Learned estimates of DFT results for known or invented materials (not simulated directly).

Ca2HgN2 (I4/mmm) by ML-r²SCAN (remark: without LO-TO splitting) → highest zone-center phonon frequency 663 cm⁻¹
Sr3Mn3Al14Ga6Rh6 (P4/mmm) by ML-r²SCAN → estimated band gap 0.00 eV
Ca2TiSO6 (P21/c) by ML-HSE06 → estimated band gap 2.88 eV
Li6AlSiO4 (P-3m1) by ML-r²SCAN → bulk modulus 85 GPa
RbKMnI4 (Pbam) by ML-HSE06 → estimated band gap 4.18 eV
Sc2Rh3Au3 (Pmmm), (001) slab by ML-r²SCAN+rVV10 → work function 4.70 eV
amorphous Sn60Ga34In6 oxide by ML-r²SCAN+rVV10 (remark: a learned potential made the glass) → density 6.27 g/cm³
a-H42N39Nb19 (mass density 2.285 g cm⁻³) by ML-r²SCAN+rVV10 (remark: a learned potential made the glass) → formation energy -0.65 eV/atom